## amorphous Ga<sub>48</sub>Te<sub>24</sub>Se<sub>8</sub>S<sub>20</sub> (at.%)
ML-r²SCAN+D3 results
remark: a learned potential made the glass
formation energy: -0.46 eV/atom

## amorphous Mg<sub>12</sub>Ga<sub>8</sub>Sb<sub>6</sub>Se<sub>74</sub> (at.%)
ML-r²SCAN+D3 results
remark: a learned potential made the glass
formation energy: -0.32 eV/atom

## amorphous Si<sub>0.61</sub>Al<sub>0.29</sub>Sc<sub>0.1</sub>O<sub>1.12</sub>N<sub>0.46</sub>
ML-DFT (r2SCAN) results
remark: a learned potential made the glass
formation energy: -2.43 eV/atom

## amorphous Ge30Sb9Mg13Se32S16
ML-r²SCAN+D3 results
remark: a learned potential made the glass
formation energy: -0.38 eV/atom